Estimated by a model fitted to DFT

Task: estimate the surrogate r2SCAN+rVV10 result for a Ba3P4(110)/SnF3(100) junction.
Answer: work of separation (WoS) 0.97 J m-2

Task: estimate the surrogate r2SCAN+rVV10 result for P63/mmc Mo2GaC(0001) on Fm-3m ThN(100).
Answer: work of separation (WoS) 2.98 J m-2

Task: estimate the surrogate r2SCAN+rVV10 result for a Nb(100)/ZrGeO4(112) junction (remark: this method failed a lab check: work of separation).
Answer: work of separation (WoS) 3.34 J m-2

Task: estimate the surrogate r2SCAN+rVV10 result for F-43m InAs(110) on Fd-3m MgRh2O4(110).
Answer: work of separation (WoS) 2.31 J m-2

Task: estimate the surrogate r2SCAN+rVV10 result for an YH2(110)/LaNbO4(010) junction (remark: this method failed a lab check: work of separation).
Answer: work of separation (WoS) 1.38 J m-2

Q: What does surrogate r2SCAN+rVV10 give for a CaAg(001)/Ag3Sn(100) junction?
A: The work of separation (WoS) is 1.66 J m-2.

Task: estimate the surrogate r2SCAN+rVV10 result for an IrGe(101)/BiF3(010) junction (remark: this method failed a lab check: work of separation).
Answer: work of separation (WoS) 0.38 J m-2

Q: What does surrogate r2SCAN+rVV10 give for a Nb3S4(10-10)/SrSn(111) junction?
A: The work of separation (WoS) is 1.24 J m-2.

Task: estimate the surrogate r2SCAN+rVV10 result for a BaSnO3(100)/Bi2Se3(0001) junction.
Answer: work of separation (WoS) 0.35 J m-2

Q: What does surrogate r2SCAN+rVV10 give for a PdAs2(110)/PdSe2(001) junction (remark: this method failed a lab check: work of separation)?
A: The work of separation (WoS) is 0.62 J m-2.

Task: estimate the surrogate r2SCAN+rVV10 result for a Pb(100)/K2PdCl4(201) junction (remark: this method failed a lab check: work of separation).
Answer: work of separation (WoS) 0.27 J m-2

Q: What does surrogate r2SCAN+rVV10 give for Pnnm Pd2B(010) on Ccce AuSn4(110)?
A: The work of separation (WoS) is 2.14 J m-2.

Task: estimate the surrogate r2SCAN+rVV10 result for an Y3TaO7(010)/RbI(100) junction.
Answer: work of separation (WoS) 0.57 J m-2

Task: estimate the surrogate r2SCAN+rVV10 result for a NbO(100)/HfW2(100) junction.
Answer: work of separation (WoS) 4.23 J m-2

Q: What does surrogate r2SCAN+rVV10 give for P6/mmm LaZn5(11-21) on Pbcn W2C(111)?
A: The work of separation (WoS) is 3.4 J m-2.

Task: estimate the surrogate r2SCAN+rVV10 result for P21/m NbSe3(001) on Fm-3m Al(100).
Answer: work of separation (WoS) 0.9 J m-2

Task: estimate the surrogate r2SCAN+rVV10 result for P63/mmc MoSe2(0001) on P42/mnm SnO2(110).
Answer: work of separation (WoS) 0.42 J m-2

Task: estimate the surrogate r2SCAN+rVV10 result for a TaNi2(112)/MgV2O6(001) junction (remark: this method failed a lab check: work of separation).
Answer: work of separation (WoS) 2.63 J m-2

Q: What does surrogate r2SCAN+rVV10 give for Pmmn Cu3Al(021) on P4/mmm TiAl(110)?
A: The work of separation (WoS) is 3.24 J m-2.

Task: estimate the surrogate r2SCAN+rVV10 result for P42/mnm SnO2(100) on R-3m CdCN2(11-20).
Answer: work of separation (WoS) 0.63 J m-2

Q: What does surrogate r2SCAN+rVV10 give for Au(111) on MgCO3(10−14) (calcite structure) (remark: this method failed a lab check: a work of adhesion's change between two substrates)?
A: The interfacial cleavage energy is 0.45 J m-2.

Task: estimate the surrogate r2SCAN+rVV10 result for a TaN(10-11) (P-62m)/ZrN(100) junction.
Answer: work of separation (WoS) 2.31 J m-2

Task: estimate the surrogate r2SCAN+rVV10 result for a TaSe3(10-2)/Zr3AlN(021) junction.
Answer: work of separation (WoS) 2.53 J m-2

Task: estimate the surrogate r2SCAN+rVV10 result for a Cu2ZnSnS4(001)/Y3TaO7(010) junction.
Answer: work of separation (WoS) 1.29 J m-2

Q: What does surrogate r2SCAN+rVV10 give for P6222 NbSi2(10-10) on Fm-3m LaMg3(111)?
A: The work of separation (WoS) is 2.79 J m-2.

Q: What does surrogate r2SCAN+rVV10 give for a ZnWO4(110)/Bi2O2Se(112) junction?
A: The work of separation (WoS) is 1.34 J m-2.

Q: What does surrogate r2SCAN+rVV10 give for a TmTl(111)/TbTe(100) junction?
A: The work of separation (WoS) is 1.27 J m-2.

Task: estimate the surrogate r2SCAN+rVV10 result for a CuAu3(111)/MgBr2(0001) junction (remark: this method failed a lab check: work of separation).
Answer: work of separation (WoS) 0.32 J m-2

Q: What does surrogate r2SCAN+rVV10 give for a LiI(110)/Cs2ZrCl6(110) junction?
A: The work of separation (WoS) is 0.21 J m-2.

Q: What does surrogate r2SCAN+rVV10 give for Pnma IrGe(001) on I41/amd TiO2(101) (remark: this method failed a lab check: work of separation)?
A: The work of separation (WoS) is 0.85 J m-2.

Q: What does surrogate r2SCAN+rVV10 give for a CaGeN2(100)/ZnAs(001) junction?
A: The work of separation (WoS) is 1.62 J m-2.

Q: What does surrogate r2SCAN+rVV10 give for a ZrB2(10-11)/NiO(100) junction (remark: this method failed a lab check: work of separation)?
A: The work of separation (WoS) is 1.9 J m-2.